Predictions of a model fitted to DFT for materials that may not exist (not first-principles results):

When CuZn(110) on SrHfO₃(001) (orthorhombic perovskite structure) is calculated with ML-r²SCAN+rVV10 with HSE06 band edges, the electron barrier height is 2.17 eV.